Rough figures, taken from calculations and perturbed at random

Crystal	Symmetry	Case	Method	Remark	Result
GeO2	P42/mnm	N_O + V_O complex in charge state +1, rutile	approximate r2SCAN	-	activation energy for migration (in all three dimensions) 2.97 eV
polar orthorhombic HfO2	-	hydrogen interstitial beside a hafnium vacancy	approximate HSE06	-	thermodynamic -1/-3 level above the valence band 2.08 eV
wurtzite GaN	P63mc	F on the N sublattice paired with a vacancy left by a missing Ga atom at nearest-neighbour distance	approximate HSE06	-	stabilization energy of the pair in F_N(+2) + v_Ga(0) → F_N–v_Ga(+2) 2.17 eV
Hf0.5Zr0.5O2 in hafnia's polar orthorhombic form, with Hf and Zr in alternate (001) planes	-	La_Hf-H_i pair	approximate HSE06	-	neutral-state association energy 4.56 eV
alpha-quartz SiO2	P3221	N on the O sublattice next to the S_O substitutional defect	approximate HSE06	-	ε(0/-1) − E_V 4.19 eV
θ-Al2O3	-	Hf on Al's site next to a vacancy of O	approximate HSE06	at or just beyond a band edge in HSE06	distance of the -1/-3 level below the conduction band 0.12 eV
Si	Fd-3m	He interstitial carrying total charge 0, diamond-cubic	approximate HSE06	-	migration energy (in all three dimensions) 0.84 eV
rock-salt MgO	-	V_Mg defect next to Li at a site normally held by Mg	approximate HSE06	-	0/-1 ionization level above the VBM 1.34 eV
AlN	P63mc	B migration by the interstitial mechanism, wurtzite, charge +3	approximate r2SCAN	-	kinetic barrier to long-range diffusion (within the (0 0 1) plane) 1.54 eV
cubic Sc2O3	Ia-3	Zr on Sc's site next to a vacancy of O	approximate HSE06	-	binding energy of the complex formed via Zr_Sc(-1) + v_O(0) → Zr_Sc–v_O(-1) 0.7 eV
4H-SiC	-	complex of a Cl atom occupying a C site and a Si vacancy	approximate HSE06	v_Si can rearrange into a lower defect	association energy for Cl_C(+1) + v_Si(-1) → Cl_C–v_Si(0) 6.52 eV
β-Ga2O3	-	Al on Ga's site next to Mg on Ga's site	approximate HSE06	-	E_B (neutral) -0.34 eV
C	Fd-3m	O_C + V_C complex in the -1 charge state, diamond-cubic, unpaired electrons: 3	approximate r2SCAN	The lowest form's or the saddle's largest moves, in the smaller cell and then in HSE06, add up to over 0.8 Å, so HSE06's value is less sure; If the spin changes on the way, to 1 unpaired electrons, the barrier in r2SCAN could be as low as 4.81 eV; If the spin changes on the way, to 1 unpaired electrons, the barrier in HSE06 could be as low as 5.16 eV	diffusion barrier (in all three dimensions) 5.31 eV
bixbyite In2O3	-	Ge_In-Mo_In complex	approximate HSE06	-	binding energy associated with Ge_In(+1) + Mo_In(+2) → Ge_In–Mo_In(+3) -0.86 eV
InP	F-43m	N migration by the vacancy mechanism, zinc-blende, on P's site, paired with a vacancy of P, charge -1	approximate r2SCAN	-	migration enthalpy (in all three dimensions) 2.01 eV
zircon-type HfSiO4	-	1NN complex of Al occupying one Si site with Si substituting for Hf	approximate HSE06	Al_Si–Si_Hf can rearrange into a lower defect	transition level above valence band (-2/-3) 5.66 eV